{"compound": "Sc4SbTeSe2", "space_group": "P2/m, #10", "system": "neutral Se vacancy, selenium chemical potential at its upper limit", "method": "ML-r²SCAN+rVV10", "energy of formation [eV]": 4.5}